Learned estimates of DFT results

amorphous TiO$_{1.021}$N$_{0.653}$ by ML-r²SCAN with HSE06's shift (remark: a learned potential made the glass; this method failed a lab check) → estimated Tauc bandgap E$_{g}$ 2.97 eV